# Output of a DFT surrogate for possibly hypothetical materials (not calculations)

Cl on O's site in CaCu2O4 in I41/a was studied in ML-r2SCAN with HSE06 band edges (remark: further charges may be stable), where its (+/0) CTL above the VBM equals 1.8 eV. A Nb substitutional on Ti (Nb_Ti) in rhombohedral magnesium titanium oxide (MgTiO₃) in R3c was studied in ML-r2SCAN with HSE06 band edges (remark: further charges may be stable), where its (+/0) CTL above the VBM equals 4.4 eV. Within ML-DD-RSH-CAM, an O-site vacancy (V_O) in tetragonal cadmium calcium oxide (CdCa₄O₅) in I4̄m2 (remark: further charges may be stable) is found to have a (+/0) CTL above the VBM of 3.7 eV. The Mg self-interstitial (Mgᵢ) in trigonal Ge1 I6 Mg2 O18 in P3 was studied in ML-hybrid DFT (HSE06) (remark: further charges may be stable), where its (+/0) CTL above the VBM equals 2.7 eV.